Task: estimate the ML-HSE06 hybrid DFT result for carbon replacing antimony in barium silver antimonide Ba2AgSb (Fm-3m) (remark: further charges may be stable).
Answer: (-/0) level's depth below the conduction band minimum 0.26 eV

Task: estimate the ML-r²SCAN with HSE06 band edges result for germanium replacing vanadium in lutetium vanadium oxide LuVO4 (I4_1/a) (remark: further charges may be stable).
Answer: (-/0) level's depth below the conduction band minimum 3.27 eV

Q: What does ML-r²SCAN with HSE06 band edges give for sulfur replacing oxygen in walstromite (BaCa2Si3O9) (remark: further charges may be stable)?
A: The (-/0) level's depth below the conduction band minimum is 0.83 eV.

Task: estimate the ML-r²SCAN+rVV10 with HSE06 band edges result for F on Se's site in BaAg2GeSe4 (I222) (remark: further charges may be stable).
Answer: (-/0) level's depth below the conduction band minimum 0.81 eV

Q: What does ML-HSE06 hybrid DFT give for magnesium replacing aluminum in Sr2AlGeP (P2_1/m) (remark: further charges may be stable)?
A: The (-/0) level's depth below the conduction band minimum is 0.66 eV.

Q: What does ML-DD-RSH-CAM give for F on O's site in Au3ScO6 (P-1) (remark: further charges may be stable)?
A: The (-/0) level's depth below the conduction band minimum is 0.56 eV.

Q: What does ML-DD-RSH-CAM give for a hydrogen interstitial defect in lithium niobium oxide LiNbO3 (R3c) (remark: further charges may be stable)?
A: The (-/0) level's depth below the conduction band minimum is 0.75 eV.

Q: What does ML-r²SCAN with HSE06 band edges give for an arsenic vacancy in strontium zinc arsenide Sr2Zn2As3 (C2/m) (remark: further charges may be stable)?
A: The (-/0) level's depth below the conduction band minimum is 0.06 eV.

Task: estimate the ML-r²SCAN+rVV10 with HSE06 band edges result for silicon replacing antimony in SbAsO4 (P2_1/m) (remark: further charges may be stable).
Answer: (-/0) level's depth below the conduction band minimum 2.45 eV

Q: What does ML-r²SCAN with HSE06 band edges give for a phosphorus vacancy in ordered Ga0.5Al0.5P (P-4m2) (remark: further charges may be stable)?
A: The (-/0) level's depth below the conduction band minimum is 0.59 eV.

Q: What does ML-r²SCAN with HSE06 band edges give for nitrogen replacing sulfur in palladium sulfide PdS (P4_2/m) (remark: further charges may be stable)?
A: The (-/0) level's depth below the conduction band minimum is 0.20 eV.

Q: What does ML-HSE06 hybrid DFT give for Eu on Sc's site in BaSc2Si3O10 (P21/m) (remark: further charges may be stable)?
A: The (-/0) level's depth below the conduction band minimum is 2.50 eV.

Task: estimate the ML-r²SCAN with HSE06 band edges result for a sodium vacancy in sodium vanadium oxide NaVO3 (R-3) (remark: further charges may be stable).
Answer: (-/0) level's depth below the conduction band minimum 3.14 eV

Q: What does ML-r²SCAN with HSE06 band edges give for chromium replacing niobium in niobium palladium selenide Nb2Pd3Se8 (Pbam) (remark: further charges may be stable)?
A: The (-/0) level's depth below the conduction band minimum is 0.42 eV.

Task: estimate the ML-r²SCAN+rVV10 with HSE06 band edges result for vanadium replacing yttrium in yttrium bismuth selenide YBiSe3 (P2_1/m) (remark: further charges may be stable).
Answer: (-/0) level's depth below the conduction band minimum 0.92 eV

Q: What does ML-r²SCAN with HSE06 band edges give for europium replacing yttrium in yttrium vanadium oxide YVO4 (Cmcm) (remark: further charges may be stable)?
A: The (-/0) level's depth below the conduction band minimum is 1.16 eV.

Q: What does ML-HSE06 hybrid DFT give for N on As's site in Zn2Si2SbAs3 (C2) (remark: further charges may be stable)?
A: The (-/0) level's depth below the conduction band minimum is 0.27 eV.

Task: estimate the ML-r²SCAN with HSE06 band edges result for carbon replacing nitrogen in Li2GeN2 (I4/mmm) (remark: further charges may be stable).
Answer: (-/0) level's depth below the conduction band minimum 1.99 eV

Task: estimate the ML-HSE06 hybrid DFT result for platinum replacing antimony in Sb2Te3 (C2/m) (remark: further charges may be stable).
Answer: (-/0) level's depth below the conduction band minimum 0.31 eV

Q: What does ML-r²SCAN+rVV10 with HSE06 band edges give for lithium replacing magnesium in intermetallic Ba2MgBi2 (Cmc2_1) (remark: further charges may be stable)?
A: The (-/0) level's depth below the conduction band minimum is 0.98 eV.

Q: What does ML-DD-RSH-CAM give for nitrogen replacing oxygen in lithium gallium tungsten oxide LiGaW2O8 (P2/c) (remark: further charges may be stable)?
A: The (-/0) level's depth below the conduction band minimum is 3.05 eV.

Task: estimate the ML-HSE06 hybrid DFT result for nickel replacing magnesium in ordered MgTe0.5Se0.5 (Cm) (remark: further charges may be stable).
Answer: (-/0) level's depth below the conduction band minimum 1.11 eV

Q: What does ML-HSE06 hybrid DFT give for lithium replacing strontium in SrSiN2 (P2_1/c) (remark: further charges may be stable)?
A: The (-/0) level's depth below the conduction band minimum is 3.73 eV.

Task: estimate the ML-DD-RSH-CAM result for a native boron interstitial in NiBO2 (I-42d) (remark: further charges may be stable).
Answer: (-/0) level's depth below the conduction band minimum 1.01 eV

Q: What does ML-r²SCAN with HSE06 band edges give for arsenic replacing silicon in orthorhombic FeSi2 (remark: further charges may be stable)?
A: The (-/0) level's depth below the conduction band minimum is 0.08 eV.

Task: estimate the ML-HSE06 hybrid DFT result for platinum replacing antimony in sodium antimonide NaSb (P2_1/c) (remark: further charges may be stable).
Answer: (-/0) level's depth below the conduction band minimum 0.44 eV

Q: What does ML-r²SCAN with HSE06 band edges give for an arsenic vacancy in ordered Cd0.5Mg0.5GeAs2 (I-4) (remark: further charges may be stable)?
A: The (-/0) level's depth below the conduction band minimum is 0.62 eV.

Q: What does ML-HSE06 hybrid DFT give for zinc replacing gallium in gallium nitride GaN (P6_3mc) (remark: further charges may be stable)?
A: The (-/0) level's depth below the conduction band minimum is 2.88 eV.

Q: What does ML-r²SCAN+rVV10 with HSE06 band edges give for antimony replacing tellurium in Ga4SnTeAu2S4 (P-1) (remark: further charges may be stable)?
A: The (-/0) level's depth below the conduction band minimum is 1.33 eV.

Q: What does ML-HSE06 hybrid DFT give for a zinc-on-tellurium antisite defect in zinc beryllium telluride Zn3BeTe4 (I-42m) (remark: further charges may be stable)?
A: The (-/0) level's depth below the conduction band minimum is 1.31 eV.

Q: What does ML-r²SCAN+rVV10 with HSE06 band edges give for Mg on In's site in InGaAs2 (P-4m2) (remark: further charges may be stable)?
A: The (-/0) level's depth below the conduction band minimum is 0.67 eV.

Task: estimate the ML-r²SCAN with HSE06 band edges result for manganese replacing yttrium in yttrium scandium oxide YSc3O6 (P2_1/m) (remark: further charges may be stable).
Answer: (-/0) level's depth below the conduction band minimum 2.33 eV